crystal & symmetry & functional & remark & highest-frequency Γ mode without LO–TO splitting [cm⁻¹] \\
\hline
Y3InO6 & Cmc21 & ML-r2SCAN meta-GGA & without LO-TO splitting & 625 \\
RbWSbO6 & Ima2 & ML-r2SCAN+U & without LO-TO splitting & 936 \\
monoclinic KLiV$_2$Si$_4$O$_{12}$ & #12 & ML-r2SCAN+U & without LO-TO splitting & 1123 \\
MnTe & Fm-3m & ML-r2SCAN meta-GGA & without LO-TO splitting & 124 \\
tetragonal Cs$_2$Rb$_3$Zn$_{20}$As$_6$P$_9$ & #123 & ML-r2SCAN meta-GGA & without LO-TO splitting & 334 \\
monoclinic RbVP$_2$S$_7$ & #5 & ML-r2SCAN+rVV10 & without LO-TO splitting & 601 \\
Th2ZrS5 & Pnma & ML-r2SCAN meta-GGA & without LO-TO splitting & 333 \\
CaTiO3 & P63/mmc & ML-r2SCANh & without LO-TO splitting & 832 \\